{"compound": "bcc Mo", "system": "Y as a dilute alloying solute", "method": "ML-DFT-r2SCAN", "enthalpy of solution from the pure element [eV]": 1.68}